Estimates, from a fitted model

For each compound: ML-estimated a-axis length [Å]; ML-estimated melting point [kelvin]
PrFe0.54Ru0.46AsO (P4/nmm) 4.020, 1800
La₃FeGaO₇ (P6₃) 8.91, 2000
Tl₂NiSnS₄ (I4̄2m) 7.43, 990
FeTe0.34Se0.66 (P4/nmm) 3.871, 1200
SrMoN₂ (P6₃/mmc) 3.199, 2000
Os4Si12Ti (Im-3) 6.61, 1800
Cs₂MoN₆ (Fm3̄m) 8.10, 900
Sr₂Cu₃(TeO)₂ (I4/mmm) 4.112, 1400
ZnFe₁.₈₇Ga₀.₁₃O₄ (Fd3̄m) 8.55, 1700
Cs₂Se₂ (P6̄2m) 10.13, 900
HoS₂ (P6/mmm) 4.580, 1900
In₀.₉₅Al₀.₀₅As (F4̄3m) 6.241, 1200
Zn₀.₃Cu₀.₇CrScO₄ (Fd3̄m) 8.39, 2000
H3GaN2 (Ia-3) 8.33, 730
Al₈CeMn₄ (I4/mmm) 9.23, 1500
RuPb2Br2O3 (P4/mbm) 6.191, 990
Zn₃I₀.₃₁Ga₀.₆₉N₀.₉₁ (Pm3̄m) 6.43, 940
Ta₂B₂Pt (P4/mbm) 5.688, 2600
Ge₂Mn₂Tb (I4/mmm) 4.035, 1600
InRu₆Si₆ (P6/mmm) 5.294, 1800
NbSiP (P4/nmm) 3.444, 2000
Al₄GeC₄ (P6₃mc) 3.290, 1900
AgRhF₆ (Fm3̄m) 5.895, 620
Cu₈.₀₆Pd₁.₄₉₄Ni₀.₃Sn₃.₁₄₆ (P6₃/m) 7.77, 1100